None of the values below was calculated or measured; each is a machine-learned estimate of what the named method would yield. Some random noise has been added.

With exchange and correlation described by estimated DFT (r2SCAN), the relaxed work of separation (cost per unit area of detaching the film, with the impurity on the more favourable face) for a layer of gold(001) on a substrate of rock salt-structured vanadium carbide (001) with manganese at 13.8 atoms per nm² sandwiched between them (remark: not checked against measurements) is 2.8 J/m^2.
The relaxed work of separation (cost per unit area of detaching the film, with the impurity on the more favourable face) that estimated r2SCAN+rVV10 assigns to ruthenium aluminide (110) bonded to rock salt-structured titanium carbide (001) with 4.0e14 atoms/cm² of nitrogen in between (remark: this method has passed no lab check, and failed one on pairs that react) is 2.72 J/m^2.
The estimated DFT (r2SCAN) result for the separation energy per unit area (after relaxation, impurity kept on the side that minimizes the energy) of an interface holding a sheet density of 9.0e14 titanium atoms per cm² between vanadium(110) and Hf-terminated orthorhombic perovskite-structured strontium hafnate (101) (remark: not checked against measurements) is 1.92 J/m^2.
Based on estimated DFT (r2SCAN), the relaxed work of separation (impurity left on the energetically preferred surface) for the gold(001)/monoclinic tungsten trioxide-structured tungsten trioxide (001) interface with 3.7 atoms of carbon per square nanometre (remark: not checked against measurements) is estimated at 0.2 J/m^2.
Going by estimated r2SCAN+rVV10, the work of separation (relaxed separated slabs minus the joined interface, per unit area, with the impurity on its preferred side) for the interface between cerium(111) and Sr-terminated orthorhombic perovskite-structured strontium hafnate (101) containing an amount of oxygen equivalent to 1.07 ML (remark: this method failed a lab check: a work of adhesion's change between two substrates) should be 1.41 J/m^2.
Note on the interface between iron(110) and Pd-terminated delafossite-structured PdCoO2(0001) containing 3/4 ML of chlorine (remark: not checked against measurements): work of separation (relaxed separated slabs minus the joined interface, per unit area, with the impurity on its preferred side) with estimated DFT (r2SCAN) is about 1.89 J/m^2.
Using estimated DFT (r2SCAN), we find that the relaxed adhesion energy (work per area to split the interface, minimized over which surface keeps the impurity) for the interface between lead(111) and ruthenium diboride-structured ruthenium diboride (110) containing 13.7 atoms of hydrogen per square nanometre (remark: not checked against measurements) is about 0.1 J/m^2.
